Predictions of a model fitted to DFT for materials that may not exist (not calculations):

We ran ML-r²SCAN+rVV10 on BaSrZnAs2 (Cmc21) and found that its predicted energy band gap is 0.73 eV.